According to ML-r2SCAN with HSE06's shift, a-S$_{49}$As$_{26}$Ge$_{25}$ (remark: a learned potential made the glass; this method failed a lab check) has an estimated Tauc gap energy E$_T$ of 1.63 eV. At the ML-r2SCAN with HSE06's shift level, amorphous Fe83Pb17 oxide (remark: a learned potential made the glass; this method failed a lab check) shows an estimated Tauc gap energy E$_T$ of 3.54 eV. At the ML-r2SCAN with HSE06's shift level, amorphous Zr35Si28Ca24Al13 oxide (remark: a learned potential made the glass; this method failed a lab check) shows an estimated Tauc gap energy E$_T$ of 5.58 eV. According to ML-r2SCAN with HSE06's shift, a-Nb$_2$O$_5$-ZrO$_2$-TeO$_2$ (molar ratio 60:22.4:17.6) (remark: a learned potential made the glass; this method failed a lab check) has an estimated Tauc gap energy E$_T$ of 4.03 eV. At the ML-r2SCAN with HSE06's shift level, a-SiO$_2$-TiO$_2$-CaO-B$_2$O$_3$ (molar ratio 55.3:23.4:14.9:6.4) (remark: a learned potential made the glass; this method failed a lab check) shows an estimated Tauc gap energy E$_T$ of 4.66 eV. According to ML-r2SCAN with HSE06's shift, a-S$_{49}$Sb$_{27}$Si$_{24}$ (remark: a learned potential made the glass; this method failed a lab check) has an estimated Tauc gap energy E$_T$ of 1.26 eV. According to ML-r2SCAN with HSE06's shift, a-Te$_{48}$Ge$_{25}$Se$_{15}$As$_{12}$ (remark: a learned potential made the glass; this method failed a lab check) has an estimated Tauc gap energy E$_T$ of 0.74 eV. According to ML-r2SCAN with HSE06's shift, amorphous Si54Bi18Ba18Ti10 oxide (remark: a learned potential made the glass; this method failed a lab check) has an estimated Tauc gap energy E$_T$ of 4.33 eV.